Estimates, from a fitted model

Columns: ML-estimated thermal conductivity [W/(m K)]; ML-estimated formation energy [eV/atom]; ML-estimated polycrystalline bulk modulus [gigapascals]; ML-estimated atomic volume [Å³]; ML-estimated nanoindentation hardness [GPa]
CaH4SSe6 | 0.89 -0.40 21 19.37 1.1
LiGa2AgTe4 | 1.45 -0.52 36 29.1 2.1
KGaS2 (potassium thiogallate) | 2.77 -1.26 31 24.9 1.5
SnMgS2 | 1.77 -1.05 47 21.8 1.7
Ga6Cr3As5Se15 | 1.54 -0.54 37 24.2 2.5
Pb3Sc2Cl8 | 1.02 -1.75 27 26.7 0.8
Mg0.41Tm0.001Mo1.589O4 | 4.34 -2.17 160 11.39 9
Ga2Co | 34.8 -0.26 130 14.31 5.7
CrSbSe2O | 1.52 -0.90 49 19.19 3.0
Cu3NbS3.99Se0.01 [P-43m] | 4.02 -0.72 44 20.2 3.3
Sr2Be3P2PbO10 | 1.83 -2.87 100 11.88 6.5
BiAgO2 | 1.75 -0.85 63 17.52 2.3
KZn2P2 | 2.53 -0.51 43 21.0 3.2
RuSc2 | 26.8 -0.49 100 19.41 3.2
PrSbW2O8 | 1.50 -2.43 80 14.18 5.6
NMgBi | 16.2 -0.31 56 18.72 3.3
Ho2C2O7 [C2/m] | 2.54 -2.80 120 11.54 5.0
Cs2CdS2 | 0.75 -1.20 21 34.5 0.9
Sb6Br7 | 0.81 -0.45 17 33.3 0.76
MnSbS3 | 1.47 -0.58 36 21.7 1.4
Cu1.96S0.94Se0.06 [P43212] | 0.92 -0.27 90 15.32 1.4
Er0.67Mn1.33O3 | 2.77 -2.74 160 11.27 11
BaMoO2 | 3.00 -2.33 110 15.96 6.9
Ba6BPd4F23 | 1.52 -3.16 50 16.58 2.6
Nb2Eu2O7 | 2.44 -3.25 140 13.49 8
TlKS | 0.96 -0.82 17 30.7 0.46
Sn2Mn3Te6 | 1.17 -0.39 28 28.6 1.3
Mo3Se4Br | 2.66 -0.67 44 21.7 2.9
RbAgSe | 0.88 -0.79 28 28.4 0.57
CdCa2O3 | 5.5 -2.63 120 13.53 5.2
Mg3Dy4Ca6B6S24 | 1.32 -1.63 55 20.6 3.5
NiIn2TeSe3 [P1] | 1.18 -0.49 33 26.2 2.0